Estimates, from a fitted model

Table. ML-estimated highest phonon frequency [cm⁻¹].
Mn$_{3}$TeP$_{3}$Se$_{9}$: 496
Rb2GeO2: 651
Sr$_{2}$Cr$_{0.2}$Ni$_{0.8}$TeO$_{6}$: 771
GaPt$_{6}$O$_{4}$: 614
H$_{4}$V$_{2}$NO: 1941
BaV2SiO8 (C2/m): 1066
Cd4CN4: 1705
Rb6SbTe3Cl15: 302
MnFe5O8: 648
SSiAs: 542
CsAuS$_{2}$: 372
Ba$_{2}$MnAs$_{2}$: 236
BaBi$_{2}$NiO$_{5}$: 685
Rb2ZnC4N4: 1964
SmZnO$_{3}$: 628
Cs$_{2}$LiAlF$_{6}$: 607
V$_{5}$S$_{2}$: 461
SrAsO$_{3}$F: 935
Y$_{0.99}$ScBi$_{0.01}$P$_{2}$O$_{8}$: 1103
RbClF$_{6}$ (#148): 674
La$_{3}$Al$_{2}$In$_{3}$P$_{2}$O$_{17}$: 1091
CdSe$_{0.65}$Te$_{0.35}$: 185
Mg$_{2}$As$_{0.26}$P$_{1.74}$O$_{7}$: 1224
Cs$_{2}$CoSb$_{2}$: 274